Surrogate-model predictions

At the ML-estimated r²SCAN+rVV10 level, tungsten carbide (11-20) covered by Ni3Ge(110) shows a W_sep of 4.63 J m-2. At the ML-estimated r²SCAN+rVV10 level, P63/mmc MoS2(0001) on C2/m Ga2O3(100) shows a W_sep of 0.36 J m-2. According to ML-estimated r²SCAN+rVV10, P63/mmc AlTi4N3(0001) on P42/nmc ZrO2(001) (remark: this method failed a lab check: work of separation) has a W_sep of 3.02 J m-2. According to ML-estimated r²SCAN+rVV10, Ge2ON2(100) covered by hafnium monosilicide (110) (remark: this method failed a lab check: work of separation) has a W_sep of 2.66 J m-2.